Rough figures, taken from calculations and perturbed at random

Task: estimate the approximate HSE06 result for Ga migration by the vacancy mechanism in CaF2 (space group Fm-3m) (fluorite-type, on Ca's site, paired with a vacancy of Ca, charge -1).
Answer: 3D migration energy barrier Em 1.85 eV

Task: estimate the approximate r2SCAN result for Hf_i migration in wurtzite BeO (space group P63mc, hexagonal) (2+ charge state).
Answer: migration barrier in the (0 0 1) plane 2.2 eV

Task: estimate the approximate r2SCAN result for W_i migration in corundum Al2O3 (space group R-3c, rhombohedral) (2+ charge state, unpaired electrons: 2) (remark: 1 of the search's elastic bands or relaxations gave no result, which could hide a lower path).
Answer: migration energy barrier along the [0 0 1] direction 3.93 eV

Q: What does approximate r2SCAN give for Ga_i migration in zincblende ZnSe (space group F-43m, cubic) (3+ charge state)?
A: The 3D migration energy barrier Em is 1.41 eV.

Task: estimate the approximate r2SCAN result for F_i migration in bcc Ta (space group Im-3m, cubic).
Answer: 3D migration energy barrier Em 0.53 eV

Task: estimate the approximate HSE06 result for vacancy-mediated Be diffusion on the B sublattice in zincblende BN (space group F-43m, cubic) (4- charge state) (remark: The guest and the vacancy have formal charges of one sign, so they may repel, and be kept together only by the definition).
Answer: 3D migration energy barrier Em 3.31 eV

Task: estimate the approximate r2SCAN result for Cu_i migration in ordered zincblende SiGe (space group F-43m, cubic) (neutral charge state, unpaired electrons: 1) (remark: At the lowest form or the saddle a carrier is only weakly bound, and spreads over much of the supercell; The lowest form's or the saddle's largest moves, in the smaller cell and then in HSE06, add up to over 0.8 Å, so HSE06's value is less sure).
Answer: 3D migration energy barrier Em 0.5 eV

Q: What does approximate r2SCAN give for Pt_i migration in zincblende GaSb (space group F-43m, cubic) (neutral charge state)?
A: The 3D migration energy barrier Em is 0.43 eV.

Q: What does approximate r2SCAN give for In_i migration in ordered ferroelectric HfZrO4 (space group Pc, monoclinic) (1+ charge state)?
A: The migration energy barrier along the [1 0 0] direction is 1.22 eV.

Q: What does approximate r2SCAN give for vacancy-mediated Ga diffusion on the Si sublattice in diamond-cubic Si (space group Fd-3m, cubic) (1- charge state, unpaired electrons: 2)?
A: The 3D migration energy barrier Em is 1.04 eV.

Q: What does approximate r2SCAN give for P migration by the interstitial mechanism in AlAs (space group F-43m) (zinc-blende, charge +1)?
A: The 3D migration energy barrier Em is 0.85 eV.

Task: estimate the approximate r2SCAN result for Fe_i migration in zircon-type HfSiO4 (space group I41/amd, tetragonal) (3+ charge state, unpaired electrons: 5).
Answer: migration energy barrier along the [0 0 1] direction 0.01 eV

Q: What does approximate r2SCAN give for vacancy-mediated Y diffusion on the Ge sublattice in rutile GeO2 (space group P42/mnm, tetragonal) (5- charge state) (remark: The guest and the vacancy have formal charges of one sign, so they may repel, and be kept together only by the definition)?
A: The migration barrier in the (1 1 0) plane is 3.17 eV.

Task: estimate the approximate r2SCAN result for C_i migration in garnet Y3Al5O12 (space group Ia-3d, cubic) (2- charge state).
Answer: 3D migration energy barrier Em 1.61 eV

Task: estimate the approximate r2SCAN result for vacancy-mediated La diffusion on the Ti sublattice in rutile TiO2 (space group P42/mnm, tetragonal) (5- charge state) (remark: The guest and the vacancy have formal charges of one sign, so they may repel, and be kept together only by the definition).
Answer: 3D migration energy barrier Em 2.46 eV

Task: estimate the approximate r2SCAN result for P_i migration in monoclinic HfO2 (space group P21/c, monoclinic) (1- charge state).
Answer: migration barrier in the (1 0 0) plane 2.19 eV